Machine-learning estimates, not calculations

Formula; Functional; Remark; Result
Pm-3m ScPt3(100) on P-4m2 AlInAs2(100) [zincblende (110)]; estimated r2SCAN+rVV10; this method failed a lab check: work of separation; work per unit area to separate the interface into two free surfaces 2.83 J/m^2
MgH₂(100)/Cu₂CdGeTe₄(001); estimated r2SCAN+rVV10; -; work per unit area to separate the interface into two free surfaces 0.66 J/m^2
PtCoO₂(0001)/RhSi(100); estimated r2SCAN+rVV10; -; work per unit area to separate the interface into two free surfaces 4.87 J/m^2
P4/nmm BaHCl(001) on Cmcm KCuO2(010); estimated r2SCAN+rVV10; -; work per unit area to separate the interface into two free surfaces 0.17 J/m^2
Mo₂N(100)/PtGe₂(110); estimated r2SCAN+rVV10; -; work per unit area to separate the interface into two free surfaces 2.42 J/m^2
I4/mmm TaNi2(001) on P6/mmm LaCu2(10-11); estimated r2SCAN+rVV10; -; work per unit area to separate the interface into two free surfaces 3.23 J/m^2
Rh(100)/MgSiAs₂(001); estimated r2SCAN+rVV10; this method failed a lab check: work of separation; work per unit area to separate the interface into two free surfaces 3.51 J/m^2
CoGa₃(001)/ScPt₃(100); estimated r2SCAN+rVV10; -; work per unit area to separate the interface into two free surfaces 4.15 J/m^2
NdGa₂(101̄2)/Nb₃B₂(111); estimated r2SCAN+rVV10; -; work per unit area to separate the interface into two free surfaces 3.32 J/m^2
Y₂BiO₂(001)/InAs(100); estimated r2SCAN+rVV10; this method failed a lab check: work of separation; work per unit area to separate the interface into two free surfaces 2.14 J/m^2
MgH₂(110)/Sc₂Si₂O₇(010); estimated r2SCAN+rVV10; -; work per unit area to separate the interface into two free surfaces 1.31 J/m^2
Ca₃SiO(110)/BaPdS₂(010); estimated r2SCAN+rVV10; -; work per unit area to separate the interface into two free surfaces 1.51 J/m^2
Cu₃Au(111) on top of ZnGa₂O₄(001); estimated r2SCAN+rVV10; this method failed a lab check: a work of adhesion's change between two substrates; reversible work per unit area to separate the interface into two free surfaces 1.16 J/m^2
R-3m B13C2(0001) on Pm-3m PrHg(111); estimated r2SCAN+rVV10; -; work per unit area to separate the interface into two free surfaces 3.84 J/m^2
ZrIr₃(100)/Bi₂OS₂(001); estimated r2SCAN+rVV10; this method failed a lab check: work of separation; work per unit area to separate the interface into two free surfaces 2.48 J/m^2
P6222 TaGe2(0001) on P63/mmc La(0001); estimated r2SCAN+rVV10; -; work per unit area to separate the interface into two free surfaces 2.78 J/m^2